Surrogate-model predictions

- ScGe(001) grown on Cr3C(011): estimated r2SCAN+rVV10 interface separation energy 3.55 J/m²
- P63/mmc Ta2GaC(0001) on I-42d CuGaSe2(101): estimated r2SCAN+rVV10 (remark: this method failed a lab check: work of separation) interface separation energy 2.82 J/m²